About these data: all values are estimated by a machine-learned model of the named method and are neither calculated nor measured. Some random noise has been added.

Here the segregation energy (best interface site versus semiconductor bulk, negative values favour pile-up) for substitutional Se on the Si site at the interface of SiGe (100) with an overlayer of niobium disilicide (remark: an idealized interface) is given by surrogate r2SCAN meta-GGA as -2.01 eV.
Here the segregation energy for the gold/SiGe (100) heterointerface hosting the S_Si substitutional defect (remark: an idealized interface) is given by surrogate r2SCAN meta-GGA as -1.6 eV.
The full dissociation energy (cost of separating the cluster into a vacancy and individual dopants, all neutral) that surrogate HSE06 hybrid DFT assigns to a cluster of three P and one B substituted next to a vacancy in diamond cubic Si (Fd-3m) is 6.1 eV.
For diamond-cubic germanium containing a single Cr interstitial attached to the vacancy-centred Sn3V cluster, surrogate HSE06 hybrid DFT gives the incremental binding energy (separate cluster and interstitial minus the combined complex, all neutral) as 2.1 eV.
Evaluating the segregation energy per dopant atom for an interface between vanadium digermanide and silicon (111) containing C on the Si sublattice (remark: an idealized interface) with surrogate r2SCAN meta-GGA gives about -1.2 eV.
The predicted interfacial work of separation (both surfaces relaxed, impurity retained by the one that binds it more strongly) for indium (101) deposited over 7.2 atoms of C per square nanometre on Al-terminated Ta2AlC (0001) (211 MAX structure) (remark: this method has passed no lab check, and failed one on pairs that react), using surrogate r2SCAN+rVV10, is 0.93 J/m^2.
With the surrogate HSE06 hybrid DFT functional, the association energy (neutral pair from neutral constituents, > 0 is attractive) for the La-As pair (La$_{Si}$–As$_{Si}$) in silicon (Si) works out to 2.2 eV.
Going by surrogate r2SCAN meta-GGA, the relaxed work of separation for a layer of yttrium (0001) on a substrate of tantalum hemicarbide (01-11) (anti-CdI2 structure) with Cl at 0.67 monolayer coverage sandwiched between them (remark: not checked against measurements) should be 1.1 J/m^2.
The surrogate r2SCAN meta-GGA data give the segregation energy (energy change on moving the dopant from inside the semiconductor to its most stable interface site) for interstitial Ti at the plane of contact between tungsten and germanium (100) (remark: an idealized interface) as -2.50 eV.
[surrogate HSE06 hybrid DFT] The E_bind (neutral pair from neutral constituents, energy released on pairing) for the (Pt_i–B_i) defect complex in diamond cubic silicon is 1.2 eV.
Within the surrogate r2SCAN meta-GGA approximation, the work of separation after relaxation for hafnium oxide (101) (tetragonal zirconia structure) coated with silver (111), with C at a dose of 8.9e14 cm^-2 at the boundary (remark: not checked against measurements) takes the value 0.2 J/m^2.
The entry for a Cu<sub>In</sub>-Sb<sub>In</sub> pair in CuAu-type In<sub>0.5</sub>Ga<sub>0.5</sub>As (ordered alloy) records the surrogate HSE06 hybrid DFT binding energy of the complex (energy cost of separating the pair) for neutral defects as 1.0 eV.
The surrogate r2SCAN+rVV10 functional places the relaxed separation energy per unit area for the interface between silver (111) and molybdenum monoboride (110) (α-MoB structure) containing 8.9e14 H atoms per square centimetre (remark: this method has passed no lab check, and failed one on pairs that react) at 1.5 J/m^2.
Note that the surrogate HSE06 hybrid DFT binding energy Eb (> 0 is attractive) for neutral defects for the Zr_{Si}-S_{Ge} complex in zinc-blende Si₀.₅Ge₀.₅ (an ordered alloy) is about 2.43 eV.
We report the surrogate r2SCAN meta-GGA film-substrate work of separation (including relaxation, with the impurity remaining on the surface where it is more stable) for tin (100)/tantalum nitride (10-11) (ε-TaN structure) with Cr at an areal density of 13.5 nm^-2 between film and substrate (remark: not checked against measurements) as 3.1 J/m^2.
This section concerns tin (100)/Si-terminated titanium silicon carbide (0001) (312 MAX structure) with 13.3 atoms of H per square nanometre between film and substrate (remark: this method has passed no lab check, and failed one on pairs that react), whose work of separation (relaxed, with the impurity staying on whichever surface gives the lower energy) in surrogate r2SCAN+rVV10 is 0.7 J/m^2.
The table lists the surrogate HSE06 hybrid DFT cluster binding energy (isolated neutral vacancy and dopants minus the neutral cluster) for the vacancy-dopant cluster P3AlV in α-Ge as 4.3 eV.
